Estimated by a model fitted to DFT

film of hexagonal Mn$_{5}$Ge$_{3}$(10$\bar{1}$0) on CsCl-type ErMg(100) by ML-r2SCAN+rVV10 → work of interfacial separation 2.7 J/m^2
film of body-centered cubic W(110) on trigonal Ge$_{2}$As$_{2}$Te$_{5}$(0001) by ML-r2SCAN+rVV10 (remark: this method failed a lab check: work of separation) → work of interfacial separation 2.01 J/m^2
film of tetragonal Mo$_{3}$B$_{2}$(201) on cubic InP(110) by ML-r2SCAN+rVV10 (remark: this method failed a lab check: work of separation) → work of interfacial separation 2.34 J/m^2
film of orthorhombic Y$_{4}$C$_{5}$(010) on orthorhombic ZrSi(001) by ML-r2SCAN+rVV10 → work of interfacial separation 2.65 J/m^2
film of cubic PbSe(100) on monoclinic MgWO$_{4}$(010) by ML-r2SCAN+rVV10 → work of interfacial separation 0.38 J/m^2
film of orthorhombic Pt$_{3}$Ge$_{2}$(100) on 3C-Ag(100) by ML-r2SCAN+rVV10 → work of interfacial separation 2.41 J/m^2
film of B2 HoHg(100) on hexagonal AlN(11$\bar{2}$0) by ML-r2SCAN+rVV10 (remark: this method failed a lab check: work of separation) → work of interfacial separation 2.82 J/m^2
Sr(111)/Si-terminated CoSi(111) interface by ML-r2SCAN+rVV10 (remark: this method has passed no lab check, and failed one on pairs that react) → work of separation (WoS) 2.49 J/m^2
P-3m1 NiTe2(0001) on P63/mmc CrSb(10-10) by ML-r2SCAN+rVV10 → work of interfacial separation 0.68 J/m^2
film of cubic MgAu(110) on β-DyH$_{2}$(111) by ML-r2SCAN+rVV10 → work of interfacial separation 1.45 J/m^2
R-3m As(0001) on C2/c Ba2ZnO3(001) by ML-r2SCAN+rVV10 (remark: this method failed a lab check: work of separation) → work of interfacial separation 0.58 J/m^2
film of cubic antiperovskite K$_{3}$OI(100) on cubic Si(100) by ML-r2SCAN+rVV10 → work of interfacial separation 2.54 J/m^2
film of face-centered cubic Pb(100) on MgCu2-type YNi$_{2}$(111) by ML-r2SCAN+rVV10 → work of interfacial separation 2.34 J/m^2
film of cubic LaMg(100) on orthorhombic La$_{3}$TaO$_{7}$(110) by ML-r2SCAN+rVV10 (remark: this method failed a lab check: work of separation) → work of interfacial separation 1.42 J/m^2
Ni(111)/HfGeO$_{4}$(112) interface by ML-r2SCAN+rVV10 (remark: this method failed a lab check: a work of adhesion's change between two substrates) → work of separation (WoS) 2.01 J/m^2
film of cubic Laves phase MgCu$_{2}$(110) on cubic AlAs(110) by ML-r2SCAN+rVV10 (remark: this method failed a lab check: work of separation) → work of interfacial separation 1.74 J/m^2
film of hexagonal Nb$_{2}$GaC(0001) on cubic AgBr(111) by ML-r2SCAN+rVV10 (remark: this method failed a lab check: work of separation) → work of interfacial separation 2.24 J/m^2
film of D0a Cu$_{3}$Al(100) on hexagonal Ru(10$\bar{1}$1) by ML-r2SCAN+rVV10 → work of interfacial separation 4.22 J/m^2
film of cubic FeNi$_{3}$(111) on hexagonal NbB$_{2}$(10$\bar{1}$1) by ML-r2SCAN+rVV10 → work of interfacial separation 4.18 J/m^2
film of rhombohedral perovskite LaCuO$_{3}$(11$\bar{2}$0) on orthorhombic perovskite NaMgF$_{3}$(010) by ML-r2SCAN+rVV10 (remark: this method failed a lab check: work of separation) → work of interfacial separation 0.77 J/m^2
film of rhombohedral Ca$_{2}$PI(0001) on SiO$_{2}$(101) (P4$_{1}$2$_{1}$2) by ML-r2SCAN+rVV10 → work of interfacial separation 1.26 J/m^2
film of cubic ThO$_{2}$(111) on cubic NaCl(100) by ML-r2SCAN+rVV10 → work of interfacial separation 0.25 J/m^2
film of hexagonal La(0001) on tetragonal PdHg(101) by ML-r2SCAN+rVV10 → work of interfacial separation 2.49 J/m^2
film of cubic ScAl$_{3}$(111) on SiO$_{2}$(101) (I$\bar{4}$2d) by ML-r2SCAN+rVV10 (remark: this method failed a lab check: work of separation) → work of interfacial separation 2.09 J/m^2